To the reader: each result here is what a machine-learned model estimates the named functional would give, not a calculation or measurement. Some random noise has been added.

The surrogate HSE06 hybrid DFT functional places the association energy for neutral defects (positive = bound) for the complex formed by the Zn vacancy and a Cd substitutional on Zn in ZnO at 0.5 eV.
Surrogate r2SCAN meta-GGA predicts the relaxed film-substrate work of separation for V(110) on lithium niobate-structured LiTaO3(10-10) with 9.2 aluminum atoms per square nanometre between them (remark: not checked against measurements) to be 1.1 J/m².
Checked the surrogate HSE06 hybrid DFT complex binding energy (energy cost of separating the pair) for neutral defects for the Br_Si–Pd_Si pair in diamond cubic silicon and got 2.5 eV.
According to surrogate HSE06 hybrid DFT, the binding energy for antimony on the Te sublattice immediately neighbouring selenium substituting for Mo in ML MoTe2 (remark: all defects neutral) equals about 0.6 eV.
The short answer is that the surrogate r2SCAN meta-GGA segregation energy (energy change on moving the dopant from inside the semiconductor to its most stable interface site) for one zinc atom in an interstitial position at the interface of Si(110) with an overlayer of Re (hcp) (remark: an idealized interface) is about -2.06 eV.
Evaluating the binding energy for neutral defects (positive = bound) for P on Ga's site next to Sr on Ga's site in InGaZnO4 (P2/m, an ordered alloy) with surrogate HSE06 hybrid DFT gives about 3.7 eV.
The short answer is that the surrogate HSE06 hybrid DFT interstitial trapping energy for one silver atom in an interstitial position held at a complex of one vacancy and four S on adjoining lattice sites in diamond-cubic Ge (Fd-3m, No. 227) (remark: all defects neutral) is about 2.42 eV.
According to surrogate HSE06 hybrid DFT, the binding energy of the added interstitial for a dopant-vacancy complex of composition Se3V in Ge with an interstitial gold atom attached (remark: all defects neutral) equals 2.6 eV.
For reference, the surrogate HSE06 hybrid DFT E_b for neutral pair from neutral constituents (isolated defects minus complex) for Li on Al's site next to interstitial Ta in zinc-blende AlAs (F-43m) is about 3.1 eV.
For interstitial palladium at the junction of TaGe2 and Ge(110) (remark: an idealized interface), the surrogate r2SCAN meta-GGA minimum segregation energy (interface minus semiconductor interior, at the most favourable site) is about -2.01 eV.
Within the surrogate r2SCAN+rVV10 approximation, the work of separation after relaxation for the Au(001)-on-rhombohedral trifluoride-structured AlF3(01-12) interface carrying 8.3e14 atoms/cm² of phosphorus (remark: this method failed a lab check: a work of adhesion's change between two substrates) takes the value 0.2 J/m².
In surrogate r2SCAN meta-GGA, the energy of segregation (dopant at the optimal interface site minus dopant in the semiconductor) associated with one sodium atom in an interstitial position at the buried interface of NbGe2-covered Ge(110) (remark: an idealized interface) is about -1.76 eV.
For the pairing energy for neutral pair from neutral constituents (positive means attraction) of a defect pair of a substitutional Li impurity at the La site and C at an interstitial site in hexagonal La2O3 (P-3m1), surrogate HSE06 hybrid DFT yields 2.8 eV.
The short answer is that the surrogate HSE06 hybrid DFT binding energy (positive if they attract) (between neutral defects) for V(O)–Ti(Cu) in copper(I) oxide (Pn-3m) is about 0.41 eV.
This section concerns CuAu(101) on TiSi2(010) (C49 type) with 2.4 atoms/nm² of carbon where the two meet (remark: not checked against measurements), whose work of separation (relaxed separated slabs minus the joined interface, per unit area, with the impurity on its preferred side) in surrogate r2SCAN meta-GGA is 1.9 J/m².
